Neural-network predictions for possibly hypothetical materials:

ML-HSE run on K4Ba4CoBi2I8 [P-1] finished: electronic permittivity = 4.33
ML-PBE0 run on Ba4ZrTi3Si4O20 [No. 2] finished: electronic permittivity = 3.53
ML-r²SCAN run on GaAl7P8 [No. 216] finished: electronic permittivity by r2SCAN = 7.66
ML-HSE run on Heusler Fe2TiSi finished: electronic permittivity = 18.7